# Neural-network predictions for known or invented materials (not calculations)

We ran ML-r2SCAN+rVV10 on GdRb2S4Sc [P-3m1, No. 164] and found that its CBM effective mass is 0.75 m_e.
When BiCaIO2 [Cmcm, No. 63] is calculated with ML-r²SCAN, the CBM effective mass is 0.70 m_e.
We ran ML-r2SCAN+rVV10 on CsScTe2 [P-3m1, No. 164] and found that its CBM effective mass is 0.62 m_e.
When AsO6PdTl [P212121, No. 19] is calculated with ML-r²SCAN, the CBM effective mass is 0.58 m_e.
We ran ML-r²SCAN on Ga2O5Zn2 [P21, No. 4] and found that its CBM effective mass is 0.28 m_e.
We ran ML-r²SCAN on Ba2MgNpO6 [P21/c, No. 14] and found that its CBM effective mass is 19.5 m_e.
We ran ML-r²SCAN on BeGe8Mn3O4S24Sr8 [I-4, No. 82] and found that its CBM effective mass is 1.98 m_e.
We ran ML-r²SCAN on C26H38N2 [P-1] and found that its CBM effective mass is 5.1 m_e.
When AlPb3Au2F17 [P21] is calculated with ML-r2SCAN+rVV10, the CBM effective mass is 3.5 m_e.
We ran ML-r²SCAN on CaF12Sn3Sr2 [I4mm, No. 107] and found that its CBM effective mass is 0.88 m_e.
We ran ML-r²SCAN on Cu2HfSe3 [C2/m] and found that its CBM effective mass is 0.72 m_e.
We ran ML-r²SCAN on AgMoSbSe6 [C2/c, No. 15] and found that its CBM effective mass is 0.80 m_e.
When Br2C4LiO2 [P21/c, No. 14] is calculated with ML-r2SCAN+rVV10, the CBM effective mass is 3.7 m_e.
We ran ML-r2SCAN+rVV10 on AsBr12Hg3K3 [P21/c, No. 14] and found that its CBM effective mass is 1.03 m_e.
We ran ML-r2SCAN+rVV10 on C6H14Cl2MnV2O4 [P21] and found that its CBM effective mass is 31 m_e.
When HgPdTe2Cl2 [P-3m1] is calculated with ML-r2SCAN+rVV10, without spin-orbit coupling, the CBM effective mass is 0.38 m_e.